Surrogate-model predictions

According to ML-DFT-HSE06, a C_O-Re_Ce pair in cubic CeO2 has a binding energy of the complex (neutral pair from neutral constituents, energy cost of separating the pair) of 2.7 eV.